Estimates for ideal, clean interfaces

At the surrogate r2SCAN+rVV10 level, P63mc CuI(10-10) on P63/mmc InSe(0001) shows a work of separation of 0.2 J/m². According to surrogate r2SCAN+rVV10, Cmcm Zr3AlN(001) on Pnnm RuP2(010) (remark: this method failed a lab check: work of separation) has a work of separation of 2.9 J/m². According to surrogate r2SCAN+rVV10, BaF2(111) covered by SrAgP(0001) has a work of separation of 0.7 J/m². At the surrogate r2SCAN+rVV10 level, P63/mmc BN(0001) on I41/amd Mg2NF(001) shows a work of separation of 0.4 J/m². According to surrogate r2SCAN+rVV10, TiAlN2(001) [rock salt (100)] covered by MnSb(10-11) has a work of separation of 1.8 J/m². According to surrogate r2SCAN+rVV10, P42/n Nb3Si(100) on Pnna GeAsSe(001) (remark: this method failed a lab check: work of separation) has a work of separation of 2.1 J/m². According to surrogate r2SCAN+rVV10, ZnSe(110) covered by Ir4Si5(100) (remark: this method failed a lab check: work of separation) has a work of separation of 0.7 J/m². According to surrogate r2SCAN+rVV10, NaH(100) covered by Nb3B4(001) (remark: this method failed a lab check: work of separation) has a work of separation of 1 J/m². At the surrogate r2SCAN+rVV10 level, C2/m TaAs2(10-1) on Fm-3m Rb2O(100) (remark: this method failed a lab check: work of separation) shows a work of separation of 0.6 J/m². According to surrogate r2SCAN+rVV10, TlI(001) covered by V3Si(111) (remark: this method failed a lab check: work of separation) has a work of separation of 1.2 J/m². According to surrogate r2SCAN+rVV10, Na2O(111) covered by RbDyS2(11-20) has a work of separation of 0.6 J/m². At the surrogate r2SCAN+rVV10 level, monoclinic MoO2(10-1) covered by TiAlN2(001) [rock salt (100)] shows a work of separation of 2.7 J/m². At the surrogate r2SCAN+rVV10 level, P63/mmc Zr(10-11) on Pbcn Mo2C(101) shows a work of separation of 4.9 J/m². According to surrogate r2SCAN+rVV10, NiB(111) covered by Pt2Si3(10-10) has a work of separation of 2.2 J/m². According to surrogate r2SCAN+rVV10, TaRu(101) covered by CuAl2(101) has a work of separation of 3.8 J/m². At the surrogate r2SCAN+rVV10 level, MnGa(001) covered by Y3Ge4(001) shows a work of separation of 2.6 J/m².